Surrogate-model predictions

At the ML-predicted r²SCAN+rVV10 level, a CuAu (101)/Pd-terminated PdCoO₂ (0001) stack (remark: this method has passed no lab check, and failed one on pairs that react) shows a work of separation of 3.7 J/m^2.
According to ML-predicted r²SCAN+rVV10, HfIr₃ (110) deposited on Bi₂In₄S₉ (100) (remark: this method failed a lab check: work of separation) has a work of separation of 1.88 J/m^2.
At the ML-predicted r²SCAN+rVV10 level, TiAl (101) deposited on Nb₃Ge (111) shows a work of separation of 3.35 J/m^2.
According to ML-predicted r²SCAN+rVV10, ZrC (100) deposited on Pd₃S (001) has a work of separation of 2.47 J/m^2.